Estimates, from a fitted model

Columns: ML-estimated modulus of rigidity [GPa]; ML-estimated melting temperature [kelvin]; ML-estimated volume per atom [Å³]; ML-estimated CTE [ppm/K]; ML-estimated bulk modulus K [GPa]
K3GeF7: 14.2 939 15.53 28.4 31.1
CaSiAs2: 24.6 1413 23.4 11.1 55
CuGa: 49.2 760 14.09 17.9 106
Ca7As23Cu44: 29.6 1213 15.52 18.8 85
CeGaNi4: 55 1426 14.16 12.0 139
Sn0.6Pb0.4S2: 21.4 965 23.2 11.6 34.5
Sb2CO: 13.7 754 22.0 17.5 20.5
K2RbBr3: 7.2 920 37.8 39.0 14.6
HfO0.02C0.98 (Fm-3m, no. 225): 195 4184 12.68 7.4 245
SiBi: 18.4 792 27.8 14.4 37.9
TaDy2P12: 53 1414 18.58 9.4 85
Ti2MnPd: 51 1560 14.76 11.2 150
Ba0.2Mg1.8Si0.79Ge0.2Sb0.01: 44.0 1327 22.5 13.8 51
Ti2N2O (Cmc2_1, no. 36): 70 1955 12.22 6.2 152
HoCr2Pd2: 42.7 1621 17.16 12.1 120
Mn3Bi2: 19.9 1055 22.1 23.5 39.8
P63/mmc Ho0.95Nd0.05: 25.7 1599 31.1 10.6 41.4
HfScCo2Sb2: 72 1776 18.28 9.5 125
RbNdF4 (I4_1/a, no. 88): 22.6 1230 17.15 19.3 50
BSe (boron monoselenide): 36.2 1281 16.40 9.1 41.0
Ba3TiHf2O9: 105 2591 13.93 8.1 157
Ba4NbZn: 8.1 823 43.2 19.9 14.6
SrCd2Ga2As4: 29.2 1204 24.0 12.3 53
AuSi: 37.7 958 17.62 12.9 113